{"formula": "copper cobalt telluride (CuCoTe2)", "sg": "No. 122", "case": "at 300 K", "xc": "ML-r2SCAN+rVV10", "isotopically pure lattice thermal conductivity [W/(m K)]": 10.4}
{"formula": "BaAgSeF", "sg": "No. 129", "case": "K at the Ba position (KBa), in the growth that favours it most", "xc": "ML-r2SCAN with HSE06 band edges", "remark": "further charges may be stable", "formation energy with Fermi level in mid gap [eV]": -0.39}
{"formula": "amorphous CaO-MgO (molar ratio 91:9)", "xc": "ML-r2SCAN+rVV10", "remark": "a learned potential made the glass", "density [g/cm³]": 2.90}
{"formula": "calcium silver germanide (CaAg6Ge2)", "sg": "No. 123", "xc": "ML-HSE06", "estimated band gap [eV]": 0.00}
{"formula": "strontium tungsten arsenide (Sr2W3As3)", "sg": "No. 187", "case": "neutral missing W atom (VW), W-rich", "xc": "ML-r2SCAN", "formation energy [eV]": 1.97}
{"formula": "nickel platinum telluride (NiPt4Te8)", "sg": "No. 156", "case": "Ni_Pt + Pt_Ni antisite pair, charge: 0", "xc": "ML-r2SCAN", "energy to exchange two nearby atoms [eV]": 0.15}
{"formula": "amorphous GeO2-SiO2 (molar ratio 77:23)", "xc": "ML-r2SCAN+rVV10", "remark": "a learned potential made the glass", "density [g/cm³]": 3.30}
{"formula": "La2Br5Cl", "sg": "No. 6", "xc": "ML-HSE06", "estimated band gap [eV]": 4.85}
{"formula": "FePt6Zn intermetallic", "sg": "No. 123", "case": "Pt vacancy hopping, path: the easiest", "xc": "ML-r2SCAN on a learned potential's paths", "migration barrier [eV]": 1.54}
{"formula": "gallium(II) telluride", "sg": "No. 160", "case": "N at the Te position (NTe)", "xc": "ML-HSE06", "remark": "further charges may be stable", "transition level above valence band (0/-1) [eV]": 0.06}
{"formula": "zirconium niobium carbide (Zr3Nb6C8)", "sg": "No. 162", "xc": "ML-r2SCAN", "formation energy [eV/atom]": -0.81}
{"formula": "vanadium ruthenium boride (V7Ru6B8)", "sg": "No. 175", "case": "(11-20) facet", "xc": "ML-RPBE", "adsorption energy of O by RPBE [eV]": -1.91}
{"formula": "interface between Li (110) and ZrSi (210)", "xc": "ML-r2SCAN+rVV10", "remark": "this method failed a lab check", "work of separation [J/m²]": 1.74}
{"formula": "Ra3Si4P6", "sg": "P21/m", "case": "P on Si's site", "xc": "ML-HSE06", "remark": "further charges may be stable", "transition level above valence band (+1/0) [eV]": 1.15}
{"formula": "Hg0.375Cd0.625S/AlAs0.875Sb0.125 heterostructure on GaAs(001)", "xc": "ML-HSE06 + spin-orbit coupling", "remark": "this method failed a lab check", "hole barrier from the first layer into the second [eV]": -0.82}
{"formula": "beryllium cadmium telluride (BeCd2Te3)", "sg": "No. 194", "case": "(11-23) facet", "xc": "ML-r2SCAN", "surface energy [J/m2]": 0.27}